Surrogate-model predictions:

KMgF3 (110) (cubic perovskite structure) covered by Nb (110) by ML-r2SCAN+rVV10 with HSE06 band edges => n-type Schottky barrier height 2.80 eV
NaTaO3 (001) (orthorhombic perovskite structure) covered by Ag (111) by ML-r2SCAN+rVV10 with HSE06 band edges => n-type Schottky barrier height 0.27 eV
TiO2-ended BaTiO3 (001) (cubic perovskite structure) covered by Ta (110) by ML-r2SCAN+rVV10 with HSE06 band edges => n-type Schottky barrier height -0.04 eV
Mo(110) on LaPO4(001) (monazite structure) by ML-r2SCAN+rVV10 with HSE06 band edges => n-type Schottky barrier height 2.83 eV
In(101) on SrMoO4(001) (scheelite structure) by ML-r2SCAN+rVV10 with HSE06 band edges => n-type Schottky barrier height 0.75 eV
BeO (11−20) (wurtzite structure) covered by Ir (111) by ML-r2SCAN+rVV10 with HSE06 band edges => n-type Schottky barrier height 5.76 eV
Sn-ended CaSnO3 (010) (orthorhombic perovskite structure) covered by CoAl (110) by ML-r2SCAN+rVV10 with HSE06 band edges => n-type Schottky barrier height 1.04 eV
SrMoO4 (001) (scheelite structure) covered by Zr (0001) by ML-r2SCAN+rVV10 with HSE06 band edges => n-type Schottky barrier height 0.65 eV
CaZrO3 (001) (orthorhombic perovskite structure) covered by Cu (111) by ML-r2SCAN+rVV10 with HSE06 band edges => n-type Schottky barrier height 1.91 eV
TiN(001) on Al2SiO5(001) (andalusite structure) by ML-r2SCAN+rVV10 with HSE06 band edges => n-type Schottky barrier height 2.51 eV
Hf-ended SrHfO3 (010) (orthorhombic perovskite structure) covered by Ca (001) by ML-r2SCAN+rVV10 with HSE06 band edges => n-type Schottky barrier height 0.70 eV
Ni(001) on Al2SiO5(101) (andalusite structure) by ML-r2SCAN+rVV10 with HSE06 band edges => n-type Schottky barrier height 2.90 eV